Learned estimates of DFT results:

* RhRuSb2(110) surface [Pmc2_1, no. 26]: ML-r2SCAN E_ad of H using r²SCAN -0.51 eV
* Ta3DyS6(10-12) surface [P6_322, no. 182]: an ML model of the study of adsorption in HSE06 (starting from r²SCAN's structures) energy of adsorption of OH from the Heyd–Scuseria–Ernzerhof (HSE06) functional -1.75 eV
* InIrRhMg(110) surface [F-43m, no. 216]: ML-RPBE H adsorption energy (RPBE) -0.72 eV
* Ga4Mn4Ce3(017) surface [Immm, no. 71]: ML-RPBE Cl adsorption energy (RPBE) -2.23 eV
* Zn2Ni9Co(101) surface [P4/mmm, no. 123]: ML-r2SCAN E_ad of F using r²SCAN -0.84 eV
* Ca6AgAl2 [Immm], (001) surface: ML-RPBE S adsorption energy (RPBE) -3.08 eV
* MoP2(20-1) surface [C2/m, no. 12]: ML-r2SCAN E_ad of H using r²SCAN -0.27 eV
* Sn9In9Ti2Sc2Zr2(31-1) surface [Pm, no. 6]: an ML model of the study of adsorption in HSE06+D4 (starting from r²SCAN's structures) E_ads(N) from HSE06+D4 -1.27 eV